Neither calculated nor measured, every value below is a machine-learned model's estimate of what the named method would find. Some random noise has been added.

In ML-DFT-HSE06, the binding energy (positive if they attract) (between neutral defects) associated with the Hf–Cr complex (Hf_{i}–Cr_{i}) in wurtzite zinc(II) oxide is about 0.63 eV.
The ML-DFT-HSE06 result for the binding energy (isolated defects minus complex) for neutral pair from neutral constituents of a Ta–La defect pair (Ta_i–La_Sr) in antiferrodistortive SrTiO3 is 0.22 eV.
System: the Co-Sb pair ($\mathrm{Co_{i}}$–$\mathrm{Sb_{As}}$) in AlAs (aluminum arsenide); functional: ML-DFT-HSE06; pair binding energy for neutral defects (energy released on pairing): 0.6 eV.
If ML-DFT-HSE06 is used for a pair made of La-site Ta and La-site W in hexagonal La2O3 (P-3m1), the resulting association energy (neutral defects, positive if bound) is -0.2 eV.
With ML-DFT-HSE06, the association energy (isolated defects minus complex) for neutral pair from neutral constituents for a bromine–chromium defect pair (Br_O–Cr_i) in cubic Sc2O3 is -0.2 eV.
If ML-DFT-HSE06 is used for Cd on Sr's site next to interstitial H in tetragonal SrTiO3 (I4/mcm), the resulting binding energy (positive if they attract) (between neutral defects) is 1.2 eV.
With exchange and correlation described by ML-DFT-HSE06, the E_bind (isolated defects minus complex) for neutral pair from neutral constituents for a defect pair of interstitial H and C on the Mg site in cubic MgO (Fm-3m) is 4.18 eV.
The complex binding energy (neutral pair from neutral constituents, positive if bound) for a defect pair of hafnium-site gold and gold in an interstitial position in monoclinic hafnia, according to ML-DFT-HSE06, is 2.1 eV.
The ML-DFT-HSE06 value of the binding energy (positive if they attract) (between neutral defects) for V_Si–In_Si in 3C-silicon carbide (F4̄3m) is about 0.9 eV.
Estimated binding energy (positive if they attract) (between neutral defects) for a complex of a substitutional Zn impurity at the Y site and an interstitial W atom (Zn<sub>Y</sub>–W<sub>i</sub>) in C-type Y<sub>2</sub>O<sub>3</sub> (ML-DFT-HSE06): 5.5 eV.
In ML-DFT-HSE06, the association energy for neutral pair from neutral constituents (positive if bound) associated with the lithium-tin pair (Li_Y–Sn_Y) in cubic Y₂O₃ (#206) is about 4.4 eV.
The predicted E_bind for neutral pair from neutral constituents (> 0 is attractive) for a pair made of sulfur at the oxygen position and interstitial sulfur in zircon (ZrSiO4), using ML-DFT-HSE06, is 1.1 eV.
The ML-DFT-HSE06 result for the Eb (neutral pair from neutral constituents, > 0 is attractive) of a pair made of an antimony substitutional on oxygen and a barium substitutional on aluminum in alpha-Al2O3 is 2.4 eV.
The binding energy (positive if they attract) (between neutral defects) obtained with ML-DFT-HSE06 for the hydrogen-bismuth pair (HO–BiO) in bromellite (BeO) is -0.59 eV.
Going by ML-DFT-HSE06, the binding energy (positive if they attract) (between neutral defects) for a Ti atom occupying an In lattice site next to an Ag interstitial in zinc-blende indium phosphide should be 0.38 eV.
